Surrogate-model predictions

formula & theory & remark & ideal work of separation [J/m²] \\
\hline
Fm-3m Ir2P(100) on Cmcm TiSi2(001) & estimated r²SCAN+rVV10 & - & 5.24 \\
Co(0001) on ThO2(110) (fluorite structure) & estimated r²SCAN+rVV10 & this method failed a lab check: a work of adhesion's change between two substrates & 1.09 \\
pyrite-type PdSb2(111) with a fcc Ni(111) overlayer & estimated r²SCAN+rVV10 & - & 2.59 \\
cubic Rb2Se(111) with a tetragonal Ta2Ni(211) overlayer & estimated r²SCAN+rVV10 & this method failed a lab check: work of separation & 0.8 \\
monoclinic NbSb2(10-1) with a hexagonal Ti5Si3(0001) overlayer & estimated r²SCAN+rVV10 & - & 2.34 \\
rhombohedral RbSmSe2(10-14) with a tetragonal TeO2(101) overlayer & estimated r²SCAN+rVV10 & - & 0.73 \\
hexagonal BN(0001) with a hexagonal LaSeF(0001) overlayer & estimated r²SCAN+rVV10 & - & 0.25 \\
Fm-3m RbH(110) on Fm-3m CaS(100) & estimated r²SCAN+rVV10 & - & 0.45 \\